Machine-learning estimates, not calculations

surrogate r2SCAN+rVV10 gives Cmcm Al2TiO5(010) on top of Pm-3m KMgF3(110) an ideal work of separation (W_sep) of 1.2 J m-2. surrogate r2SCAN+rVV10 gives P-3m1 Sb2Te(0001) on top of P2_1/m PbTi3O7(101) (remark: this method failed a lab check: work of separation) an ideal work of separation (W_sep) of 0.33 J m-2. surrogate r2SCAN+rVV10 gives I4_1md NbAs(103) on top of Ibam SiS2(010) (remark: this method failed a lab check: work of separation) an ideal work of separation (W_sep) of 0.29 J m-2. surrogate r2SCAN+rVV10 predicts that P-6m2 MoP(10-10) on Fm-3m TaC(100) has an ideal work of separation (W_sep) of 2.18 J m-2. surrogate r2SCAN+rVV10 predicts that Fm-3m ScSb(100) on R-3m CuGaO2(01-12) (remark: this method failed a lab check: work of separation) has an ideal work of separation (W_sep) of 0.84 J m-2. surrogate r2SCAN+rVV10 predicts that Im-3m Li(100) on top of Fm-3m MgO(100) (remark: this method failed a lab check: work of separation) has an ideal work of separation (W_sep) of 0.49 J m-2. surrogate r2SCAN+rVV10 predicts that I4_1md TaAs(001) on top of Cc Ga2Se3(010) (remark: this method failed a lab check: work of separation) has an ideal work of separation (W_sep) of 2.23 J m-2. surrogate r2SCAN+rVV10 predicts that P21/c MoO2(10-1) on I4/mmm TiAl3(112) has an ideal work of separation (W_sep) of 2.69 J m-2. surrogate r2SCAN+rVV10 gives Pm-3m VRh3(100) on top of P6_3mc PbI2(0001) (remark: this method failed a lab check: work of separation) an ideal work of separation (W_sep) of 1.36 J m-2. surrogate r2SCAN+rVV10 gives Im-3m Ta(110) on top of Pnma Cr3C2(001) an ideal work of separation (W_sep) of 5.78 J m-2. surrogate r2SCAN+rVV10 gives Fd-3m LaRu2(100) on top of Fm-3m PtSn2(111) an ideal work of separation (W_sep) of 2.41 J m-2. surrogate r2SCAN+rVV10 predicts that P6/mmm TiB2(0001) on top of P6_3/mmc Ti3AlC2(0001) has an ideal work of separation (W_sep) of 8.24 J m-2. surrogate r2SCAN+rVV10 gives I41/amd Sn(100) on Pnma GdScO3(110) (remark: this method failed a lab check: work of separation) an ideal work of separation (W_sep) of 0.62 J m-2. surrogate r2SCAN+rVV10 predicts that Fm-3m PbS(110) on C2/m BiSe2(100) has an ideal work of separation (W_sep) of 0.82 J m-2. surrogate r2SCAN+rVV10 predicts that P4/nmm LaSF(101) on Fm-3m AgBr(110) has an ideal work of separation (W_sep) of 0.85 J m-2. surrogate r2SCAN+rVV10 predicts that Fm-3m Rh(111) on top of P4/mbm V3B2(110) has an ideal work of separation (W_sep) of 6.11 J m-2.